According to ML-HSE06 on a learned potential's paths, O vacancy (V(O)) diffusion in Ga₂Si₄Mo₈O₂₃ (P3̄) (ion charge: -2, path: the easiest) has a barrier height for migration of 1.16 eV.
According to ML-HSE06 on a learned potential's paths, Mg migration by the interstitial mechanism in Mg3SiO (Imma) (charge: 2, path: the easiest) has a barrier height for migration of 0.13 eV.
At the ML-r2SCAN on a learned potential's paths level, Rh migration by the vacancy mechanism in CaRh3B2 (P6/mmm) (path: the easiest) shows a barrier height for migration of 2.79 eV.
According to ML-r2SCAN on a learned potential's paths, Zn vacancy (V(Zn)) diffusion in zinc dioxide (ZnO₂) (Pa3̄) (ion charge: 2, path: the easiest) has a barrier height for migration of 1.42 eV.
According to ML-r2SCAN on a learned potential's paths, Pt vacancy (V(Pt)) diffusion in PtTe (P6₃/mmc) (path: the easiest) has a barrier height for migration of 1.08 eV.
At the ML-HSE06 on a learned potential's paths level, Zn vacancy (V(Zn)) diffusion in LiZnBS₃ (Cc) (ion charge: 3, path: the easiest) shows a barrier height for migration of 0.77 eV.
At the ML-HSE06 on a learned potential's paths level, Cu vacancy (V(Cu)) diffusion in cupric molybdate (CuMoO₄) (P2/c) (ion charge: 2, path: the easiest) shows a barrier height for migration of 1.30 eV.
At the ML-HSE06 on a learned potential's paths level, Te migration by the vacancy mechanism in Rb3NbTeS3 (Pnma) (charge: 2, path: the easiest) shows a barrier height for migration of 0.91 eV.
At the ML-r2SCAN on a learned potential's paths level, Ra migration by the vacancy mechanism in Ra3(AsO4)2 (P-3) (charge: 1, path: the easiest) shows a barrier height for migration of 1.20 eV.
At the ML-r2SCAN+rVV10 on a learned potential's paths level, Be vacancy (V(Be)) diffusion in BePt₄S₅ (P4₂/m) (ion charge: 2, path: the easiest) shows a barrier height for migration of 2.07 eV.
According to ML-HSE06 on a learned potential's paths, Si migration by the vacancy mechanism in Sn2SiO6 (P6322) (charge: 2, path: the easiest) has a barrier height for migration of 3.03 eV.
At the ML-r2SCAN on a learned potential's paths level, Ni migration by the vacancy mechanism in Y11Ni4In9 (Cmmm) (path: the easiest) shows a barrier height for migration of 1.32 eV.